Among its properties, Sm5Ho3O12 has an ML-estimated thermal conductivity κ of 15.0 W/m·K.